Surrogate-model predictions

ML-predicted r2SCAN+rVV10 predicts that Ni₃N(101̄1) on a Re(0001) substrate has a work of separation of 4.73 J/m².
ML-predicted r2SCAN+rVV10 predicts that Nb(110) on a Sr₂PdO₃(101) substrate (remark: this method failed a lab check: work of separation) has a work of separation of 2.33 J/m².
ML-predicted r2SCAN+rVV10 gives P63/mmc Ti3AlC2(0001) on Fm-3m PbF2(111) (remark: this method failed a lab check: work of separation) a work of separation of 2.49 J/m².
ML-predicted r2SCAN+rVV10 gives ZrRh₃(100) on a rhombohedral LaAlO₃(011̄2) substrate (remark: this method failed a lab check: work of separation) a work of separation of 1.83 J/m².
ML-predicted r2SCAN+rVV10 predicts that TiSe₂(0001) on a LaZn₅(112̄1) substrate has a work of separation of 1.24 J/m².
ML-predicted r2SCAN+rVV10 predicts that Ba₂Nb₅O₉(001) on a KNdTe₂(101̄4) substrate (remark: this method failed a lab check: work of separation) has a work of separation of 0.85 J/m².
ML-predicted r2SCAN+rVV10 gives Ta₂Si(211) on a PdGe(101) substrate a work of separation of 3.08 J/m².
ML-predicted r2SCAN+rVV10 predicts that HgF₂(111) on a Cs₂Se₃(110) substrate has a work of separation of 0.92 J/m².